The numbers that follow are not calculations or measurements: all are machine-learned estimates of what the specified method would give. Some random noise has been added.

Estimated best-site segregation energy (interface minus semiconductor interior) for one Ga atom in place of a host Si atom where Sn meets Si(110) (remark: an idealized interface) (ML-r2SCAN): -1.18 eV.
Going by ML-r2SCAN, the segregation energy per dopant atom for Sb at a site normally held by Si in the interfacial region of LuSi/SiGe(001) (remark: an idealized interface) should be 0.20 eV.
System: Se on the Si sublattice at the interface of Re (hcp) on Si(110) (remark: an idealized interface); functional: ML-r2SCAN; segregation energy (energy change on moving the dopant from inside the semiconductor to its most stable interface site): -1.8 eV.
ML-r2SCAN | Se occupying one Si site at the interface of Si(001) with an overlayer of Li (bcc) (remark: an idealized interface) | segregation energy (energy change on moving the dopant from inside the semiconductor to its most stable interface site) | -4.7 eV
The ML-r2SCAN data give the bulk-to-interface transfer energy (dopant energy at the best interface site minus that in the semiconductor) for a single C interstitial at the plane of contact between Ni3Ge and Si(110) (remark: an idealized interface) as about -2.4 eV.
With exchange and correlation described by ML-r2SCAN, the bulk-to-interface transfer energy (dopant energy at the best interface site minus that in the semiconductor) for substitutional N at the interface of Si(001) with an overlayer of amorphous Tb2O3 (remark: an idealized interface; a learned potential made the glass) is -3.3 eV.
If ML-r2SCAN is used for the Ti/Ge(110) interface with substitutional B (remark: an idealized interface), the resulting interfacial segregation energy is -0.4 eV.
ML-r2SCAN puts the segregation energy (best interface site versus semiconductor bulk, negative values favour pile-up) for the Al_i defect at the interface of TiAl2 (relaxed from COD 1528043) on Si(110) (remark: an idealized interface) at -2.23 eV.
For a system consisting of In on the Ge sublattice at the CaGe/Ge(001) interface (remark: an idealized interface), the ML-r2SCAN interfacial segregation energy (energy at the preferred interface site, taking the semiconductor interior as zero) is -0.6 eV.
Going by ML-r2SCAN, the bulk-to-interface segregation energy for an interstitial B atom at the junction of Ti3Ir and Si(110) (remark: an idealized interface) should be -4.2 eV.
